{"compound": "Ca6YMnB6O18", "space_group": "P-1", "method": "ML-r2SCAN+U", "mean electron effective mass [electron masses]": 18.0}
{"compound": "Sn2Pb3Se5S5", "space_group": "P1", "method": "ML-r²SCAN", "mean electron effective mass [electron masses]": 0.54}
{"compound": "CuZnGaS3", "space_group": "C2221", "method": "ML-r²SCAN", "mean electron effective mass [electron masses]": 0.198}
{"compound": "BaSr2B2O6", "space_group": "C2/m", "method": "ML-r²SCAN", "mean electron effective mass [electron masses]": 0.57}
{"compound": "V10Mg9O24", "space_group": "P-1", "method": "ML-r2SCAN+U", "mean electron effective mass [electron masses]": 15.8}
{"compound": "KFeSe2O6", "space_group": "P-3m1", "method": "ML-r2SCAN+U", "mean electron effective mass [electron masses]": 9.4}
{"compound": "SrBaBAsO6", "space_group": "Cc", "method": "ML-r²SCAN", "mean electron effective mass [electron masses]": 0.60}
{"compound": "LiBS2", "space_group": "P1", "method": "ML-r²SCAN", "mean electron effective mass [electron masses]": 0.80}
{"compound": "TlCs2Sb2Cl9", "space_group": "P-3m1", "method": "ML-r2SCAN+rVV10", "mean electron effective mass [electron masses]": 0.52}
{"compound": "Sr2ZnCoO4", "space_group": "Pmc21", "method": "ML-r2SCAN+U", "mean electron effective mass [electron masses]": 0.44}
{"compound": "C9H11ClN2O3", "space_group": "P-1", "method": "ML-r2SCAN+rVV10", "mean electron effective mass [electron masses]": 6.7}
{"compound": "YbBa2SbO6", "space_group": "C2", "method": "ML-r²SCAN", "mean electron effective mass [electron masses]": 21.6}
{"compound": "YbMnBr4", "space_group": "C2/m", "method": "ML-r2SCAN+U+rVV10", "mean electron effective mass [electron masses]": 0.77}
{"compound": "Mn2IF2Cl", "space_group": "Pmn2_1", "method": "ML-r2SCAN+U+rVV10", "mean electron effective mass [electron masses]": 1.46}
{"compound": "Lu2YGdSi4O14", "space_group": "P1", "method": "ML-r²SCAN", "mean electron effective mass [electron masses]": 24.7}
{"compound": "Mg2BaP2", "space_group": "P-3m1", "method": "ML-r2SCAN+rVV10", "mean electron effective mass [electron masses]": 0.41}